Rough figures, taken from calculations and perturbed at random.

Question: For diffusion of interstitial O in zinc-blende aluminium arsenide (neutral) (remark: The program warned of excitonic_instability at the lowest form or on the highest hop, so an electronic state may not be the lowest), what is the migration barrier in all three dimensions in approximate hybrid DFT (HSE06)? Answer: 2.13 eV.
Q: What is the approximate hybrid DFT (HSE06) migration barrier in all three dimensions for diffusion of interstitial Ru in bixbyite diindium trioxide (+2 charge state) (remark: At the highest saddle the closed shell isn't the lowest electronic state; If the spin changes on the way, to 2 unpaired electrons, the barrier in r2SCAN could be as low as 2.16 eV)? A: 2.91 eV.
Approximate hybrid DFT (HSE06) migration barrier along [0 0 1] for diffusion of interstitial Pt in α-quartz germanium(IV) oxide (neutral): 0.6 eV.
For diffusion of interstitial As in polar orthorhombic hafnium(IV) oxide (+5 charge state), the approximate hybrid DFT (HSE06) migration barrier along [0 0 1] is about 3.08 eV.
Next is diffusion of Si-site Sb via Si vacancies in 4H-carborundum (-2 charge state, unpaired electrons: 1), where approximate hybrid DFT (HSE06) puts the energy barrier for migration in at least the [1 2 0] direction at about 3.04 eV.
For Fe migration by the interstitial mechanism in SnO2 (P42/mnm, rutile, charge +3, unpaired electrons: 5), we find the approximate hybrid DFT (HSE06) migration barrier along [0 0 1] to be about 0.12 eV.
Q: What is the approximate DFT (r2SCAN) migration barrier in all three dimensions for diffusion of O-site F via O vacancies in rhombohedral lanthanum aluminium oxide (+1 charge state) (remark: At the highest saddle the closed shell isn't the lowest electronic state)? A: about 2.94 eV.
The approximate DFT (r2SCAN) functional places the migration barrier in all three dimensions for diffusion of interstitial N in tetragonal strontium titanium trioxide (-1 charge state) at 0.83 eV.
In approximate DFT (r2SCAN), the migration barrier in all three dimensions associated with diffusion of interstitial N in zircon-type ZrSiO4 (+3 charge state) is 2.49 eV.
Applied to diffusion of interstitial Li in bixbyite diindium trioxide (+1 charge state), approximate DFT (r2SCAN) gives the migration barrier in all three dimensions as about 0.18 eV.
Approximate DFT (r2SCAN) predicts the migration barrier in all three dimensions for diffusion of interstitial O in rock-salt zirconium(III) nitride to be about 2.2 eV.
For a system consisting of diffusion of O-site N via O vacancies in bixbyite scandium sesquioxide (-1 charge state), the approximate hybrid DFT (HSE06) migration barrier in all three dimensions is 3.01 eV.
According to approximate DFT (r2SCAN), the barrier to migration along the (-1 0 2) plane for Ca migration by the interstitial mechanism in HfO2 (P21/c, monoclinic, charge +2) equals about 2.3 eV.
Method: approximate DFT (r2SCAN); property: migration barrier in all three dimensions; structure: diffusion of interstitial Cr in zinc-blende ZnSe (+1 charge state, unpaired electrons: 5); value: about 0.29 eV.
Within approximate DFT (r2SCAN), the migration barrier in all three dimensions for K migration by the interstitial mechanism in C (Fd-3m, diamond-cubic, charge +1) comes to 2.23 eV.
For the migration barrier along [0 0 1] for Cr migration by the interstitial mechanism in ZrSiO4 (I41/amd, zircon-type, charge +3, unpaired electrons: 3), the approximate DFT (r2SCAN) value is 1.3 eV.
